Estimates, from a fitted model

For each compound: ML-estimated bulk modulus [GPa]; ML-estimated formation enthalpy per atom [eV per atom]; ML-estimated Debye temperature [kelvin]; ML-estimated thermal conductivity [W/(m K)]
Lu2PtCaO6, 172 -2.85 378 2.84
NiReO4, 197 -1.55 456 6.2
Nb2Ge4O13, 105 -2.24 519 5.0
Rb3ScSi2O7 (P63/mmc), 79 -3.00 425 1.90
Zr3Ni3P2S14, 43.1 -0.98 283 3.10
Na0.5Ag2.5Bi, 52 -0.08 138 13.8
Ce2In8Ni, 67 -0.45 211 25.7
Rb5ReO6, 37.4 -1.81 206 0.95
Ta0.4W0.6B, 332 -0.59 534 42.1
BaYbCd3Ge7N13, 142 -0.40 447 6.7
Ca2AlGeAgO6, 108 -2.60 430 1.89
Na0.8Au0.2Sb, 24.2 -0.33 169 0.79
Bi0.99Sb0.01, 33.5 0.00 120 10.1
Eu0.1Sr0.9Ag4As2, 60 -0.35 185 5.9
CoCdVO4, 137 -1.86 384 2.37
LiMgVGa2O7, 93 -2.47 488 2.76
SrFePb, 43.2 -0.22 183 1.84
Fe0.1Ir0.9, 323 -0.02 383 57
Ba0.42Ni4Sb9.1Sn2.9 (Im-3), 79 -0.26 256 13.8
Ga3Sn, 55 -0.04 215 48.1
SrBePO4F (Cc), 86 -3.28 522 2.12
Ba0.03Co0.97F2 (P42/mnm), 101 -2.40 418 4.35
Tl2PdCl6, 17.9 -0.85 135 0.85
BeEr2Se4 (Fd-3m), 68 -1.74 231 1.90
Ba2FeOsO6, 146 -2.27 391 3.50
NaRh0.75Ga0.25Si2O6, 108 -2.52 571 3.81
SrGaO2, 96 -2.61 364 4.06
LiSc0.99Cr0.01SiO4, 129 -3.33 710 5.1
LiP(GeO3)2 (C2/c), 65 -2.15 438 2.87
Cu3Si3Sn2Se11, 36.3 -0.46 209 1.09
PdZn0.2Co0.8O2, 189 -1.07 378 18.0
MnN4BrO4, 16.9 -0.33 211 1.73